Estimated by a model fitted to DFT

wurtzite AlN (P63mc), Hf on Al's site next to interstitial vanadium (V, which isn't a vacancy) | ML-predicted HSE06 | association energy for neutral pair from neutral constituents (energy released on pairing) 1.47 eV
BN (F-43m), La on B's site next to Si on B's site | estimated HSE06 (remark: shallow levels aren't counted) | transition level ε(-/+) measured from the VBM 5.26 eV
bulk 2H-tungsten(IV) selenide, Pd_i diffusion, q = 0 | ML-r²SCAN | migration barrier 1.06 eV
ZB indium monophosphide, Ga–Ca complex (GaIn–CaIn) | ML-estimated HSE06 | association energy for Fermi energy at the conduction band edge (energy released on pairing) 0.03 eV